{"compound": "BeFeO2", "space_group": "R-3m", "method": "ML-r²SCAN+U and HSE06", "high-frequency relative permittivity": 4.08}
{"compound": "CaMnCrPO₇", "space_group": "P1̄", "method": "ML-r²SCAN+U, without spin-orbit coupling, over all directions", "effective mass of electrons [mₑ]": 4.2}
{"compound": "Ag₂In₈Sb₄As₃Te₃", "space_group": "C2", "method": "ML-r2SCAN meta-GGA", "heat of formation [eV/atom]": -0.24}
{"compound": "Ba5As2O2", "space_group": "Fmmm", "method": "ML-r²SCAN+rVV10", "bulk modulus B_0 [GPa]": 40.1}
{"compound": "half-Heusler DyNiBi", "method": "ML-r2SCAN meta-GGA", "average linear thermal expansivity at room temperature [ppm/°C]": 11.4}
{"compound": "cubic double perovskite Sr₂CrTaO₆", "method": "ML-r2SCAN meta-GGA", "high-frequency relative permittivity": 4.83}
{"compound": "non-crystalline Si₀.₇₆La₀.₂₄O₁.₃₉₁N₀.₃₂₆", "method": "an ML model of a learned potential", "specific mass [g/cc]": 3.53}
{"compound": "BaHBr (001) with a SiO₂ (101) (P4₁2₁2) overlayer", "method": "ML-r²SCAN+rVV10 with HSE06 band edges", "E_v(SiO₂) - E_v(BaHBr) [eV]": -2.72}
{"compound": "(0001) RbBiPo₂ surface", "space_group": "R3̄m", "method": "ML-r²SCAN+rVV10", "γ_surf [J/m²]": 0.38}
{"compound": "interface of Si₁₋ₓGeₓ (x = 0.53125) with Si, (110) orientation, at the in-plane lattice constant of Si₀.₇₁₈₇₅Ge₀.₂₈₁₂₅", "method": "ML-HSE06 + SOC", "remark": "this method failed a lab check", "E_v(Si₀.₄₆₈₇₅Ge₀.₅₃₁₂₅) - E_v(Si) [eV]": 0.43}
{"compound": "C₂₈H₃₄N₈O₈S₂", "space_group": "P1̄", "method": "ML-r²SCAN+rVV10", "m_h* [mₑ]": 11.8}
{"compound": "interface of In₀.₀₆₂₅Ga₀.₉₃₇₅P₀.₁₈₇₅Sb₀.₈₁₂₅ with In₀.₁₈₇₅Al₀.₅₆₂₅Ga₀.₂₅Sb, (001) orientation, at the in-plane lattice constant of GaSb", "method": "ML-HSE06 + SOC", "remark": "this method failed a lab check", "E_c(In₀.₁₈₇₅Al₀.₅₆₂₅Ga₀.₂₅Sb) - E_c(In₀.₀₆₂₅Ga₀.₉₃₇₅P₀.₁₈₇₅Sb₀.₈₁₂₅) [eV]": 0.63}
{"compound": "Sc₃RhO₆", "space_group": "R3̄", "method": "ML-r2SCAN meta-GGA", "high-frequency relative permittivity": 5.10}
{"compound": "non-crystalline Al₀.₄₂Si₀.₄Ba₀.₁₈O₁.₁₇₁N₀.₂₉₃", "method": "ML-r2SCAN meta-GGA", "remark": "a learned potential made the glass", "ε_s": 8.7}
{"compound": "non-crystalline Si₀.₈₆Mg₀.₁₄O₁.₃₃N₀.₃₅₃", "method": "an ML model of a learned potential", "specific mass [g/cc]": 2.50}
{"compound": "Y₂Pt₆Al", "space_group": "C2/m", "system": "(Y_Pt + Pt_Y) defect complex, charge: 0", "method": "ML-r2SCAN meta-GGA", "formation energy of a pair of neighbouring anti-site defects [eV]": 3.01}
{"compound": "In0.125Al0.8125Ga0.0625As/GaAs on GaAs(110)", "method": "ML-HSE06 + SOC", "remark": "this method failed a lab check", "E_c(GaAs) - E_c(In₀.₁₂₅Al₀.₈₁₂₅Ga₀.₀₆₂₅As) [eV]": -0.13}
{"compound": "SrInNbO₅", "space_group": "Cm", "method": "ML-HSE06 hybrid DFT", "predicted band gap E_g [eV]": 4.08}
{"compound": "IrPtGe", "space_group": "P2₁/c", "method": "ML-r2SCAN meta-GGA", "predicted band gap E_g [eV]": 0.00}
{"compound": "(001) KOLi surface", "space_group": "P2₁/c", "system": "from the bulk band edges", "method": "ML-r2SCAN meta-GGA", "E_vac − E_VBM [eV]": 2.71}
{"compound": "(110) Ir(ClO₃)₄ surface", "space_group": "P4₂/n", "method": "ML-r²SCAN+rVV10", "γ_surf [J/m²]": 0.15}
{"compound": "amorphous As50La33Sn17 oxide", "method": "ML-r²SCAN+rVV10", "remark": "a learned potential made the glass", "energy of formation from the elements [eV/atom]": -2.37}
{"compound": "Bi₂Al₄O₉ (100) with a Bi₂In₄S₉ (101) overlayer", "method": "ML-r²SCAN+rVV10 with HSE06 band edges", "E_v(Bi₂In₄S₉) - E_v(Bi₂Al₄O₉) [eV]": 0.74}
{"compound": "Fe₂RuHg", "space_group": "P4₂/mcm", "method": "ML-r2SCAN meta-GGA", "heat of formation [eV/atom]": 0.17}
{"compound": "CdSiP2", "space_group": "Pna21", "system": "(010) surface", "method": "ML-r²SCAN+rVV10", "E_vac − E_VBM [eV]": 5.72}
{"compound": "non-crystalline As₇Sb₅₃Te₂₀Se₂₀", "method": "ML-r²SCAN with HSE06's shift", "remark": "a learned potential made the glass; this method failed a lab check", "predicted E_g (Tauc) [eV]": 0.47}
{"compound": "CrFeIrGe", "space_group": "F-43m", "method": "ML-r2SCAN meta-GGA", "shear modulus G [GPa]": 62}
{"compound": "La₈CoZn₂", "space_group": "C2/m", "method": "ML-r2SCAN meta-GGA", "bulk resistivity at room temperature [μΩ·cm]": 191}
{"compound": "interface of SrₓCa₁₋ₓSnO₃ (x = 0.5) with PbZrₓHf₁₋ₓO₃ (x = 0.5), (001) orientation, at the in-plane lattice constant of SrTiO₃", "method": "an ML model of a dielectric-dependent hybrid + SOC", "remark": "this method failed a lab check", "E_v(Sr₀.₅Ca₀.₅SnO₃) - E_v(PbZr₀.₅Hf₀.₅O₃) [eV]": -1.56}
{"compound": "Pb₂SeCl₂", "space_group": "I4/mmm", "method": "ML-HSE06 hybrid DFT", "predicted band gap E_g [eV]": 1.91}
{"compound": "CsGdCl₄", "space_group": "P1̄", "method": "ML-r2SCAN meta-GGA", "high-frequency relative permittivity": 2.86}
{"compound": "non-crystalline (Bi₂O₃)₀.₂₃₅(GeO₂)₀.₃₉₅(HfO₂)₀.₃₇", "method": "ML-r²SCAN+rVV10", "remark": "a learned potential made the glass", "gravimetric density [g/cc]": 7.49}